# Neural-network predictions for possibly hypothetical materials

formula  space group  system  theory  result
ordered Mg$_{0.8}$Zn$_{0.2}$Se  R3m  (10-11) facet  an ML model of the study of adsorption in HSE06 (starting from r2SCAN's structures)  energy of hydrogen adsorption with the Heyd–Scuseria–Ernzerhof (HSE06) functional 1.59 eV
AuGe$_{5}$V  Cmmm  (110) facet  an ML model of the study of adsorption in HSE06+D4 (starting from r2SCAN's structures)  HSE06-D4 E$_{ad}$ of F -0.74 eV
La$_{3}$Si$_{5}$  Fdd2  (001) facet  an ML model of the study of adsorption in HSE06+D4 (starting from r2SCAN's structures)  HSE06-D4 E$_{ad}$ of Cl -2.22 eV
Ni$_{2}$O$_{8}$Sn$_{3}$  C2/m  (001) facet  an ML model of the study of adsorption in HSE06+D4 (starting from r2SCAN's structures)  adsorption energy E$_{ads}$ of CO calculated using HSE06 with the D4 dispersion correction -0.49 eV
Ga$_{3}$Hf$_{2}$W  Cm  (20-1) facet  an ML model of the study of adsorption in HSE06+D4 (starting from r2SCAN's structures)  HSE06-D4 E$_{ad}$ of H -0.82 eV
MgAlSi  P4/nmm  (101) surface  ML-DFT (r2SCAN)  F adsorption energy (r2SCAN) -2.25 eV
Al3GaC2  P63/mmc  (10-12) surface  an ML model of the study of adsorption in HSE06 (starting from r2SCAN+rVV10's structures)  energy of sulfur adsorption with the Heyd–Scuseria–Ernzerhof (HSE06) functional -1.91 eV
Cu$_{3}$O$_{7}$Si$_{2}$TlZn  Cc  (010) facet  ML-DFT (r2SCAN)  NH$_{3}$ adsorption energy using the regularized-restored SCAN (r²SCAN) functional -1.23 eV
HfMoP  Pnma  (112) facet  ML-RPBE  C adsorption energy (RPBE) 1.32 eV
Ca2InFe2Au4  Fmm2  (113) surface  ML-DFT (r2SCAN)  H adsorption energy (r2SCAN) -0.51 eV
CeThSi4  I-4m2  (112) surface  an ML model of the study of adsorption in HSE06 (starting from r2SCAN's structures)  HSE06 adsorption energy of OH -1.38 eV
Ba2MgPt  R3m  (10-110) surface  ML-RPBE  CO adsorption energy (RPBE) -0.93 eV
Sr4Cu9Si8Pb  I41/amd  (101) surface  an ML model of the study of adsorption in HSE06+D4 (starting from r2SCAN's structures)  HSE06-D4 E$_{ad}$ of H -0.67 eV
CuMg  P4/mmm  (101) facet  ML-DFT (r2SCAN)  CO adsorption energy using the regularized-restored SCAN (r²SCAN) functional -0.80 eV
(001) orthorhombic Bi4Ge3Ir12Si surface  No. 62  -  ML-BEEF-vdW, on RPBE's structures  ΔE$_{ads}$ of C* (DFT, BEEF-vdW) 2.39 eV
ScHf6VGe16  C2  (130) surface  ML-RPBE  CO adsorption energy (RPBE) -1.39 eV
CaN$_{2}$Ti  Pna2$_{1}$  (100) facet  an ML model of the study of adsorption in HSE06+D4 (starting from r2SCAN's structures)  HSE06-D4 E$_{ad}$ of S -1.74 eV
C$_{9}$Mg$_{4}$Mo$_{6}$Sb$_{2}$Ta$_{6}$  C2/m  (001) facet  an ML model of the study of adsorption in HSE06+D4 (starting from r2SCAN's structures)  HSE06-D4 E$_{ad}$ of O -0.29 eV
Sc2TcRu  Fm-3m  (110) surface  an ML model of the study of adsorption in HSE06+D4 (starting from r2SCAN's structures)  HSE06-D4 E$_{ad}$ of H -1.41 eV
CaCuGa  P-62m  (11-21) facet  ML-RPBE  H adsorption energy (RPBE) -0.41 eV
NaNi34Zn23GaGe5  Cmmm  (001) surface  ML-DFT (r2SCAN)  F adsorption energy (r2SCAN) -1.04 eV
MgAl3Si6GeP5  P21/m  (110) surface  an ML model of the study of adsorption in HSE06+D4 (starting from r2SCAN's structures)  HSE06-D4 E$_{ad}$ of O -1.24 eV
F$_{8}$Ni$_{3}$Ru  Immm  (001) facet  ML-DFT (r2SCAN)  H adsorption energy (r2SCAN) -0.31 eV
trinickel tetraselenide (Ni$_{3}$Se$_{4}$)  C2/m  (100) facet  ML-RPBE  OOH adsorption energy (RPBE) 4.43 eV